A fitted model's guesses (not calculations).

When the interface between Al(111) and rutile-type SiO2(110) is calculated with ML-r2SCAN+rVV10 (remark: this method failed a lab check), the work of separation is 0.88 J/m². When PtSi3 (112) in #139 is calculated with an ML model of the study of adsorption in HSE06 (starting from r2SCAN's structures), the adsorption energy of H by HSE06 is -0.58 eV. We ran ML-DFT (r2SCAN) on a Lu3Tc electrode on a-Al2O3 (remark: a learned potential made the glass; this method failed a lab check) and found that its effective work function is 3.37 eV. When Zr on the Y site in CuGeS7Y3 in #173 is calculated with ML-hybrid DFT (HSE06) (remark: further charges may be stable), the transition level above valence band (+1/0) is 2.05 eV. We ran ML-DFT-PBEsol on SSc3Te2 (103) in #71 and found that its work function is 3.31 eV. When the interface between Y(0001) and Hf-terminated HfB2(0001) is calculated with ML-r2SCAN+rVV10 (remark: this method failed a lab check), the work of separation is 3.13 J/m². When tetragonal In2S3 (001) (from the bulk band edges) is calculated with ML-DFT (r2SCAN), the ionization potential is 6.24 eV. When Ag7Ge2Ru6Si3 (110) in #123 is calculated with ML-RPBE, the adsorption energy of N by RPBE is 0.24 eV.